# Values estimated by a neural network (not simulated directly)

We ran ML-DFT-r2SCAN on In2Pd4Sr3 (space group #12) and found that its spectral extent of optical hyperbolicity is 0.000 eV.

When Zn9Cu2Ag (space group #187) is calculated with ML-DFT-r2SCAN, the spectral extent of optical hyperbolicity is 0.000 eV.